Values estimated by a neural network for possibly hypothetical materials (not first-principles results).

| formula | symmetry | system | functional | E_f (close antisite pair) [eV] |
|---|---|---|---|---|
| CdNb2O6 | Pbcn | Cd and Nb on each other's sites, charge: 0 | ML-r2SCAN | 1.9 |
| RuSn2 | Pnnm | Ru and Sn on each other's sites, charge: 0 | ML-r2SCAN | 3.3 |